Surrogate-model predictions

* Ir₂Si(001) on WC(10-10): ML-predicted r2SCAN+rVV10 work per unit area to separate the interface into two free surfaces 4.23 J/m2
* Pm-3m FeNi3(100) on Fm-3m RbH(110): ML-predicted r2SCAN+rVV10 (remark: this method failed a lab check: work of separation) work per unit area to separate the interface into two free surfaces 1.09 J/m2
* Ir(100) on ZrSi₂(021): ML-predicted r2SCAN+rVV10 work per unit area to separate the interface into two free surfaces 5.14 J/m2
* CaP(10-10) on SrTiO₃(110): ML-predicted r2SCAN+rVV10 work per unit area to separate the interface into two free surfaces 1.41 J/m2
* TeO₂(101) on MnF₂(101): ML-predicted r2SCAN+rVV10 work per unit area to separate the interface into two free surfaces 0.55 J/m2
* Y₂BiO₂(001) on ZrIr₃(110): ML-predicted r2SCAN+rVV10 work per unit area to separate the interface into two free surfaces 3.5 J/m2
* P-3m1 HfS2(0001) on P63/mmc MoS2(0001): ML-predicted r2SCAN+rVV10 work per unit area to separate the interface into two free surfaces 0.28 J/m2
* TaAs(001) on YPd₃(100): ML-predicted r2SCAN+rVV10 work per unit area to separate the interface into two free surfaces 4.36 J/m2
* ScGe(001) on Si₃Ge(112) [diamond structure (110)]: ML-predicted r2SCAN+rVV10 (remark: this method failed a lab check: work of separation) work per unit area to separate the interface into two free surfaces 1.97 J/m2
* Li(110) on GaSe(0001) (P6₃/mmc): ML-predicted r2SCAN+rVV10 (remark: this method failed a lab check: work of separation) work per unit area to separate the interface into two free surfaces 0.75 J/m2
* Fe(111) on NiCl₂(0001): ML-predicted r2SCAN+rVV10 (remark: this method failed a lab check: work of separation) work per unit area to separate the interface into two free surfaces 0.26 J/m2
* Cu(111) on CoPt(001): ML-predicted r2SCAN+rVV10 work per unit area to separate the interface into two free surfaces 3.71 J/m2
* I41/amd TiO2(112) on I-4 ZnAl2Se4(100): ML-predicted r2SCAN+rVV10 work per unit area to separate the interface into two free surfaces 0.74 J/m2
* ZnGeO₃(0001) on IrF₃(0001): ML-predicted r2SCAN+rVV10 work per unit area to separate the interface into two free surfaces 2.15 J/m2
* PtGe(011) on body-centered cubic W(110): ML-predicted r2SCAN+rVV10 work per unit area to separate the interface into two free surfaces 3.51 J/m2
* LiAlSi(100) on MgO(100): ML-predicted r2SCAN+rVV10 work per unit area to separate the interface into two free surfaces 1 J/m2